Crystal; Symmetry; Method; Static relative permittivity
Na2Sb(SeO4)2·2H2O; P-1, no. 2; ML-r²SCAN+U and HSE06; 9
Li3B3O4(OH)4·2H2O; Cmc21; ML-DFT-r2SCAN; 5.4
Cs4KCu3Hg2S4; Fm-3m, no. 225; ML-r²SCAN and r²SCAN+rVV10; 7
MnAl2Se3S; P1, no. 1; ML-DFT-r2SCAN; 8
Rb9Ca4Nb15Si2O50; Cmm2, no. 35; ML-DFT-r2SCAN; 38
LiScTe2; R-3m, no. 166; ML-DFT-r2SCAN; 24
lead aluminate; Ama2, no. 40; ML-DFT-r2SCAN; 16
K2W3O10; C2/c, no. 15; ML-DFT-r2SCAN; 13
KHg2O2I; R-3m, no. 166; ML-DFT-r2SCAN; 8
Cs3Tl2PuO6; C2/m, no. 12; ML-DFT-r2SCAN; 18
rubidium dimolybdate; P6mm, no. 183; ML-DFT-HSE06; 9
Mn2InCr3Se8; R-3m, no. 166; ML-r²SCAN and HSE06; 12
AuRh(SO4)2; C2/m, no. 12; ML-DFT-HSE06; 6.1
CaHf(ScO3)2; R-3, no. 148; ML-PBE0; 16
La2Sc3Ge5Bi2O21; Pm, no. 6; ML-DFT-r2SCAN; 24
AlCrV2O8; C2/m, no. 12; ML-r²SCAN+U, with HSE06's ε∞; 10
ZnGaSbTe; R3m, no. 160; ML-DFT-HSE06; 12
Tm3Nb2Al5O17; Pban, no. 50; ML-DFT-r2SCAN; 18
Tl2LiVS4; Fddd, no. 70; ML-r²SCAN and r²SCAN+rVV10; 19
CeY2NO7; C2/c, no. 15; ML-r²SCANh; 14
iron(II) sulphate; Pnma, no. 62; ML-DFT-r2SCAN; 8
BaWN3; P1; ML-DFT-r2SCAN; 19
CsCuSb2Se5; Cmcm, no. 63; ML-HSEsol; 37
KGaP2O7; P21/c; ML-DFT-r2SCAN; 7
K3SbSe4; R3; ML-r²SCAN and r²SCAN+rVV10; 8
InMoO4H; C2/m, no. 12; ML-DFT-r2SCAN; 8
CaCdZn2O4; I-42m, no. 121; ML-DFT-r2SCAN; 9
Ca2ScPN4; Pmn21, no. 31; ML-DFT-r2SCAN; 13
Sr7Zr(AlS3)6; R-3, no. 148; ML-DFT-r2SCAN; 13
AgPtTeO6; C2/c, no. 15; ML-DFT-r2SCAN; 14
C13H16N2O2S; P-1, no. 2; ML-r²SCANh; 3.9
Ac2TiCl8; C2/c, no. 15; ML-r²SCAN+U+rVV10 and HSE06; 8